MgZn2S3 (No. 36), 300 K by ML-r2SCAN => isotopically pure κph 16.3 W/m·K
monolayer SnO on RuAl(110) by ML-r2SCAN+rVV10 with HSE06 band edges (remark: this method failed a lab check) => n-type SBH 1.87 eV
Al3Sc(111)/Mg-terminated KMgF3(001) by ML-r2SCAN+rVV10 with HSE06 band edges => n-type SBH 3.83 eV
Y2SiO5 (Pnma) by ML-r2SCAN => electron effective mass 0.79 m_0